1. largely disordered LuPt/a-Al2O3 interface: ML-DFT-r2SCAN (remark: a learned potential made the glass; this method failed a lab check) metal gate effective work function 3.6 eV
2. Ca7La14Y9Te5S28 [P2/m]: ML-DFT-r2SCAN predicted band gap 0.0 eV
3. crystalline Ta3Zr/a-Al2O3 interface: ML-DFT-r2SCAN (remark: a learned potential made the glass; this method failed a lab check) metal gate effective work function 3.8 eV
4. La2O3-HfO2-Bi2O3 glass (molar ratio 41.8:50.7:7.5): ML-r²SCAN+rVV10 (remark: a learned potential made the glass) Young's modulus (Y) 90 GPa
5. C9H14N2O4Pt(0 1 0) [P-1], from the bulk band edges: ML-DFT-r2SCAN IP 5.2 eV
6. ZnAl2SnP4 [I-4], at 300 K: ML-DFT-r2SCAN κ_lat without phonon-isotope scattering 33 W m-1 K-1
7. Mo3Ga(110) on a Cu2ZnSnSe4(001) substrate, fit 3: ML-r²SCAN+rVV10 with HSE06 band edges (remark: this method failed a lab check) Schottky barrier Φ_n 0.2 eV
8. RbNiPuS3 [Cmcm], (112) surface: ML-RPBE H2O adsorption energy (RPBE) -0.4 eV
9. Rb2Al2O(AsO4)2 [P-1], at 300 K: ML-DFT-r2SCAN κ_lat without phonon-isotope scattering 1.2 W m-1 K-1
10. Sc2SnS4 [Cmcm], (010) surface: ML-DFT-r2SCAN r²SCAN adsorption energy of F -0.3 eV
11. NiAl(110) bonded to B-terminated TiB2(0001): ML-r²SCAN+rVV10 (remark: this method failed a lab check) ideal work of separation 4.0 J m-2
12. GaAsP (P content 31.25%)/AlAsSb (Sb content 43.75%) heterojunction, strained to GaAs (001): ML-HSE06+SOC (remark: this method failed a lab check) CBO (AlAs0.5625Sb0.4375 − GaAs0.6875P0.3125) -0.1 eV
13. monolayer HfS2 on Ta2Se: ML-r²SCAN+rVV10 unrelaxed work of adhesion 0.4 J m-2
14. ML SnO in contact with TaN(100): ML-r²SCAN+rVV10 with HSE06 band edges (remark: this method failed a lab check) Schottky barrier Φ_n 1.5 eV
15. Sr7Lu2Se2S8 [Fm-3m], interstitial S, in the growth that favours it most: ML-r²SCAN+rVV10 with HSE06 band edges (remark: further charges may be stable) defect formation energy at mid-gap 1.2 eV
16. AlIn6GaP8 [P-1], neutral P vacancy, P-rich: ML-DFT-r2SCAN defect formation energy 2.9 eV